{"formula": "Ca7GeN6", "sg": "Pbcn", "case": "N vacancy", "xc": "ML-DD-RSH-CAM", "remark": "further charges may be stable", "transition level above valence band (+1/0) [eV]": 3.07}
{"formula": "ZnGa2O4", "sg": "Imma", "case": "Cl replacing O", "xc": "ML-HSE", "remark": "further charges may be stable", "transition level above valence band (+1/0) [eV]": 3.37}
{"formula": "Mg2Ti3O8", "sg": "P6_3mc", "case": "interstitial H atom", "xc": "ML-DD-RSH-CAM", "remark": "further charges may be stable", "transition level above valence band (+1/0) [eV]": 4.60}
{"formula": "Ca(N3)2", "sg": "Fddd", "case": "Si replacing N", "xc": "ML-r2SCAN with HSE06 band edges", "remark": "further charges may be stable", "transition level above valence band (+1/0) [eV]": 1.92}
{"formula": "CsScP2Se4S3", "sg": "C2", "case": "S on the P site", "xc": "ML-DD-RSH-CAM", "remark": "further charges may be stable", "transition level above valence band (+1/0) [eV]": 1.51}
{"formula": "PtSnSe", "sg": "Pca21", "case": "interstitial H", "xc": "ML-HSE", "remark": "further charges may be stable", "transition level above valence band (+1/0) [eV]": 0.61}
{"formula": "K5CoP2", "sg": "P6_3/mmc", "case": "S replacing P", "xc": "ML-r2SCAN+rVV10 with HSE06 band edges", "remark": "further charges may be stable", "transition level above valence band (+1/0) [eV]": 0.92}
{"formula": "SrO", "sg": "P6_3/mmc", "case": "O-site vacancy", "xc": "ML-DD-RSH-CAM", "remark": "further charges may be stable", "transition level above valence band (+1/0) [eV]": 4.55}
{"formula": "BaPdTeO6", "sg": "P312", "case": "O self-interstitial", "xc": "ML-r2SCAN with HSE06 band edges", "remark": "further charges may be stable", "transition level above valence band (+1/0) [eV]": 1.06}
{"formula": "CsK2Dy(PO4)2", "sg": "P-3m1", "case": "O self-interstitial", "xc": "ML-r2SCAN with HSE06 band edges", "remark": "further charges may be stable; 4f levels left out", "transition level above valence band (+1/0) [eV]": 1.29}
{"formula": "Ta2Sn3Se8", "sg": "Pbam", "case": "Ta on the Sn site", "xc": "ML-HSE", "remark": "further charges may be stable", "transition level above valence band (+1/0) [eV]": 0.70}
{"formula": "ZnSnO3", "sg": "R3c", "case": "N replacing O", "xc": "ML-HSE", "remark": "further charges may be stable", "transition level above valence band (+1/0) [eV]": 0.93}
{"formula": "RbGdW2O8", "sg": "C2/c", "case": "Mn replacing W", "xc": "ML-HSE", "remark": "further charges may be stable", "transition level above valence band (+1/0) [eV]": 0.67}
{"formula": "TlSrVO5", "sg": "C2/c", "case": "O vacancy", "xc": "ML-HSE", "remark": "further charges may be stable", "transition level above valence band (+1/0) [eV]": 2.53}
{"formula": "Mg2GaSbN4", "sg": "Pmn2_1", "case": "Fe replacing Mg", "xc": "ML-r2SCAN with HSE06 band edges", "remark": "further charges may be stable", "transition level above valence band (+1/0) [eV]": 2.23}
{"formula": "CaGa6Ni2Te12", "sg": "P2_1", "case": "Ca-site vacancy", "xc": "ML-r2SCAN+rVV10 with HSE06 band edges", "remark": "further charges may be stable", "transition level above valence band (+1/0) [eV]": 0.13}